formula, functional, remark, result
BaI2(101) covered by InPO4(010), ML-r2SCAN+rVV10 with HSE06 band edges, -, Ev(InPO4) - Ev(BaI2) -2.2 eV
MgIn2S4(100) covered by SrN2O6(110), ML-r2SCAN+rVV10 with HSE06 band edges, -, Ev(SrN2O6) - Ev(MgIn2S4) -2.5 eV
ZrGeTe4(010) covered by Ta3N5(110), ML-r2SCAN+rVV10 with HSE06 band edges, -, Ev(Ta3N5) - Ev(ZrGeTe4) -1.3 eV
InSe(0001) [P-6m2] covered by tetragonal ZrO2(100), ML-r2SCAN+rVV10 with HSE06 band edges, -, Ev(ZrO2) - Ev(InSe) -1.1 eV
Si(110) covered by RbTmO2(10-14), ML-r2SCAN+rVV10 with HSE06 band edges, 4f levels left out, Ev(RbTmO2) - Ev(Si) -2.7 eV
R-3 BiI3(01-12) on F-43m GaSb(110), ML-r2SCAN+rVV10 with HSE06 band edges, -, Ev(BiI3) - Ev(GaSb) -1.9 eV
WS2(0001) covered by InSe(0001) [P63/mmc], ML-r2SCAN+rVV10 with HSE06 band edges, -, Ev(InSe) - Ev(WS2) -0.2 eV
CdO(100) covered by RbF(100), ML-r2SCAN+rVV10 with HSE06 band edges, -, Ev(RbF) - Ev(CdO) -3.3 eV
CaSb2(100) [P21/c] covered by CsAu(110), ML-r2SCAN+rVV10 with HSE06 band edges, -, Ev(CsAu) - Ev(CaSb2) -0.9 eV
ZrSiO4(100) covered by AlPO4(0001), ML-r2SCAN+rVV10 with HSE06 band edges, -, Ev(AlPO4) - Ev(ZrSiO4) -0.1 eV
"As2Te3(001) covered by Lu2Sn2O7(110), lattice match 2", ML-r2SCAN+rVV10 with HSE06 band edges, -, Ev(Lu2Sn2O7) - Ev(As2Te3) -2.6 eV
Ba2SnO4(001) covered by SnF3(100), ML-r2SCAN+rVV10 with HSE06 band edges, -, Ev(SnF3) - Ev(Ba2SnO4) 0.1 eV
F-43m GaP(110) on F-43m CdS(111)A, ML-r2SCAN+rVV10 with HSE06 band edges, -, Ev(GaP) - Ev(CdS) 0.8 eV
CaMg2As2(0001) covered by Si2N2O(110), ML-r2SCAN+rVV10 with HSE06 band edges, -, Ev(Si2N2O) - Ev(CaMg2As2) -2.5 eV
KAs(001) covered by cubic CdSe(110), ML-r2SCAN+rVV10 with HSE06 band edges, -, Ev(CdSe) - Ev(KAs) -1.6 eV
I41/amd TbVO4(100) on R-3c Al2O3(0001), ML-r2SCAN+rVV10 with HSE06 band edges, 4f levels left out, Ev(TbVO4) - Ev(Al2O3) -0.9 eV